Surrogate-model predictions

## P21/c MoO2(010) on Fm-3m Pt(100)
ML-predicted r²SCAN+rVV10 results
interface separation energy: 1.82 J m-2

## Pm-3n Mo3Ga(110)/F-43m SiGe(110)
ML-predicted r²SCAN+rVV10 results
remark: this method failed a lab check: work of separation
interface separation energy: 3.89 J m-2

## P63/mmc Be(10-11) on P4/mbm Nb3Si2(100)
ML-predicted r²SCAN+rVV10 results
interface separation energy: 3.51 J m-2

## Fd-3m LaRu2(111)/Fm-3m Mg2Sn(111)
ML-predicted r²SCAN+rVV10 results
remark: this method failed a lab check: work of separation
interface separation energy: 2.06 J m-2